Output of a DFT surrogate for real and hypothetical materials (not first-principles results)

We ran ML-r2SCAN+rVV10 on SiAg3Au3 (Cm) and found that its bulk modulus B0 is 126 GPa.
We ran ML-r²SCAN on the (10-10) surface of Mg2Pb (P-62m) and found that its vacuum work function is 3.79 eV.
When cubic Rb2O(111)/hexagonal InGaO3(11-20) is calculated with ML-r2SCAN+rVV10 (remark: this method failed a lab check), the work of separation W_sep is 1.09 J/m2.
When a pair of C_N and N_C antisite defects in Ga5C3N (P63/mmc) (charge: 0) is calculated with ML-r²SCAN, the site-exchange energy for two neighboring atoms is -0.08 eV.